monolayer GeSe on IrTe2 by ML-r²SCAN+rVV10 → unrelaxed work of separation 0.40 J/m²
Pb(001) on a MnP-structured PtSi(011) substrate by ML-r²SCAN+rVV10 (remark: this method failed a lab check) → work of separation 1.31 J/m²
Ba22Ca21Si14B2 in P4/mmm by ML-r2SCAN → plasma frequency 1.01 eV
PdScB in Cmcm by ML-r2SCAN → shear modulus 83 GPa
(001)-oriented ordered Te0.2Se0.8Si surface in I4/mmm by ML-RPBE → adsorption energy of CO by RPBE -0.25 eV
film of a-Zn0.9Ta0.1O0.7N0.3 on 4H-SiC by ML-r²SCAN with hybrid band edges (remark: a learned potential made the glass; this method failed a lab check) → electron barrier -1.56 eV
largely disordered Al3Mg/a-Al2O3 stack, with 7 O/nm² at the interface by ML-r2SCAN (remark: a learned potential made the glass; this method failed a lab check) → effective work function 3.22 eV
Ru3SnGa3Ti2O15 in P4/nmm by ML-r²SCAN+U → predicted band gap 0.10 eV
In0.875Ga0.125As0.25P0.75/In0.1875Al0.5625Ga0.25As0.375Sb0.625 heterojunction, (001) orientation, at the in-plane lattice constant of GaSb by ML-HSE06 + spin-orbit coupling (remark: this method failed a lab check) → electron barrier from the first layer into the second 0.73 eV
Si in Fd-3m, Ga on Si's site by ML-HSE06 (remark: further charges may be stable) → transition level above valence band (0/-1) 0.06 eV
Mo3Ni2O12 in C2/c, neutral vacancy on the O sublattice, O-rich growth conditions by ML-r²SCAN+U → formation energy 0.59 eV
ScCuRa2O4 in P4/mmm, neutral vacancy on the O sublattice, O-rich growth conditions by ML-r2SCAN → formation energy 5.11 eV